Estimates, from a fitted model

# ML-estimated highest Γ-point phonon frequency [cm⁻¹]; ML-estimated formation enthalpy [eV/atom]; ML-estimated volume per atom [Å³]; ML-estimated thermal conductivity λ [W/(m K)]
Y3Fe5S12, 387 -1.23 19.79 2.9
Ba2Si2C, 852 -0.34 26.4 1.6
Na2MnScF7, 561 -3.48 13.36 1.9
Ba6Cr3AlO15, 917 -2.82 16.21 1.4
NaMoO4, 949 -2.00 14.02 2.4
CeLa5O11Cl, 672 -3.47 16.08 2.7
Rb4FeSe3, 226 -1.14 36.5 1.1
CuAg4Se2O7, 769 -0.64 14.16 0.72
ZnSP2, 465 -0.47 18.88 5.3
K3IrBr3Cl3, 307 -1.53 29.9 0.62
Ni5Br2O4, 569 -1.07 13.81 7.0
LiCoC, 1117 -0.06 10.86 15
BaNiCl4, 320 -1.93 25.1 1.0
Y0.8Dy0.2Si1.67, 402 -0.71 19.14 13
P21/c Rb2Fe4O13, 939 -1.12 15.89 2.3
CdAl1.8Ga0.2S4, 452 -1.17 22.5 2.1